Surrogate-model predictions

formula, space group, case, method, result
zinc-blende AlAs, -, nearest-neighbour configuration of P occupying one As site and Ge substituting for Al, ML-estimated HSE06, binding energy (attraction positive) for Ge_Al(+1) + P_As(0) → Ge_Al–P_As(+1) 0.04 eV
ferroelectric orthorhombic HfO2, -, S on the O sublattice paired with Ca on the Hf sublattice at nearest-neighbour distance, estimated HSE06, binding energy of the -2 complex 0.24 eV
α-Ge, -, Se on the Ge site beside B replacing a Ge atom, ML-predicted HSE06, binding energy with pair and constituents neutral 1.16 eV
bixbyite In2O3, -, Ca on In's site next to Ca on In's site, surrogate HSE06, "complex binding energy, Ca_In(-1) + Ca_In(0) → Ca_In–Ca_In(-1) 0.33 eV"
tetragonal SrTiO3, I4/mcm, 1NN complex of Sb substituting for Ti with Si occupying one Sr site, ML-estimated HSE06, binding energy (positive if they attract) (Sb_Ti(+1) + Si_Sr(+2) → Sb_Ti–Si_Sr(+3)) 0.04 eV
wurtzite ZnO, -, first-neighbour pair formed by the Cu interstitial and the Ag-on-Zn substitution, ML-estimated HSE06, binding energy (positive if they attract) (Fermi level at the conduction band's bottom) 0.96 eV
α-Al2O3, -, N_i defect next to the Zn_Al substitutional defect, ML-predicted HSE06, charge-conserving binding energy for Zn_Al(-1) + N_i(0) → Zn_Al–N_i(-1) 0.18 eV
HfZrO4, Pc, "nearest-neighbor pair of a Cu atom at an interstitial site and Te at an O site, an ordered alloy", surrogate HSE06, energy gain upon Te_O(+2) + Cu_i(+2) → Te_O–Cu_i(+4) -0.18 eV
monoclinic ZrO2, -, interstitial Co with the O interstitial as its nearest neighbour, estimated HSE06, binding energy (attraction positive) for Co_i(0) + O_i(-2) → Co_i–O_i(-2) 0.33 eV
quartz-type GeO2, -, Mg_Ge substitution paired with a Li interstitial, surrogate HSE06, binding energy associated with Mg_Ge(0) + Li_i(+1) → Mg_Ge–Li_i(+1) 0.77 eV
wurtzite BeO, P63mc, Te_O-C_i complex, estimated HSE06, binding energy (attraction positive) for Te_O(0) + C_i(+2) → Te_O–C_i(+2) 1.78 eV
rutile TiO2, P42/mnm, Sn substituting for Ti next to an O interstitial, ML-estimated HSE06, binding energy for E_F pinned at the host's own trapped hole's level -0.09 eV